Predictions of a model fitted to DFT for possibly hypothetical materials (not calculations)

ML-r2SCAN+rVV10 gives ZnO-SrO glass (32 mol% SrO, balance ZnO) (remark: a learned potential made the glass) a ΔE_form of -2.0 eV atom⁻¹. ML-r2SCAN+rVV10 predicts that a-Si$_{0.81}$Ti$_{0.19}$O$_{0.706}$N$_{0.863}$ (remark: a learned potential made the glass) has an E-modulus of 160 GPa.